Estimated by a model fitted to DFT

We ran surrogate r2SCAN+rVV10 on Pt(111) (Fm-3m)/MgPSe3(0001) (R-3) (remark: this method failed a lab check: work of separation) and found that its ideal work of separation (W_sep) is 1 J/m2.
We ran surrogate r2SCAN+rVV10 on a CuAu(101) coating on Sc-ended ScB2(0001) (aluminium diboride structure) (remark: this method has passed no lab check, and failed one on pairs that react) and found that its separation work is 3.44 J/m2.
We ran surrogate r2SCAN+rVV10 on SrF2(110) (Fm-3m)/SrHBr(001) (P4/nmm) and found that its ideal work of separation (W_sep) is 0.2 J/m2.
When GaSb(111)A (F-43m)/GeS(100) (Pnma) is calculated with surrogate r2SCAN+rVV10, the ideal work of separation (W_sep) is 0.43 J/m2.
When Pb(100) (Fm-3m)/GaS(0001) (P6_3/mmc) is calculated with surrogate r2SCAN+rVV10 (remark: this method failed a lab check: work of separation), the ideal work of separation (W_sep) is 0.34 J/m2.
When Pt(111) (Fm-3m)/Rb2PtS2(001) (Immm) is calculated with surrogate r2SCAN+rVV10 (remark: this method failed a lab check: work of separation), the ideal work of separation (W_sep) is 0.74 J/m2.
We ran surrogate r2SCAN+rVV10 on Ti5Al2C3(0001) (R-3m)/Mo2C(010) (Pbcn) and found that its ideal work of separation (W_sep) is 4.68 J/m2.
We ran surrogate r2SCAN+rVV10 on LaNi2(100) (Fd-3m)/ScAl3(100) (Pm-3m) and found that its ideal work of separation (W_sep) is 2.97 J/m2.
When BaAg5(10-10) (P6/mmm)/GeTe(11-20) (R3m) is calculated with surrogate r2SCAN+rVV10 (remark: this method failed a lab check: work of separation), the ideal work of separation (W_sep) is 1.16 J/m2.
We ran surrogate r2SCAN+rVV10 on F-43m CdSe(100) on Pm-3m RbMnF3(100) and found that its ideal work of separation (W_sep) is 0.72 J/m2.
When Ni2Ge(100) (Pnma)/Ir(110) (Fm-3m) is calculated with surrogate r2SCAN+rVV10, the ideal work of separation (W_sep) is 4.65 J/m2.
When Sr2Ru3O10(100) (C2/m)/NbBO4(100) (I4_1/amd) is calculated with surrogate r2SCAN+rVV10 (remark: this method failed a lab check: work of separation), the ideal work of separation (W_sep) is 0.83 J/m2.
When ErMg(100) (Pm-3m)/SrRuO3(010) (Pnma) is calculated with surrogate r2SCAN+rVV10, the ideal work of separation (W_sep) is 5.31 J/m2.
When WTe2(001) (Pmn2_1)/YIr2(111) (Fd-3m) is calculated with surrogate r2SCAN+rVV10, the ideal work of separation (W_sep) is 1.7 J/m2.
When Pd2Si(0001) (P-62m)/LaRh(001) (Cmcm) is calculated with surrogate r2SCAN+rVV10, the ideal work of separation (W_sep) is 2.84 J/m2.
We ran surrogate r2SCAN+rVV10 on I4/mmm CsAuCl3(112) on F-43m AlSb(110) and found that its ideal work of separation (W_sep) is 1.09 J/m2.